# Approximate values from a learned model (not calculations)

(010) Hf$_8$Sn$_7$GeS$_{32}$ surface (space group Fmmm, orthorhombic) by ML-r2SCAN -> surface energy 0.29 J/m²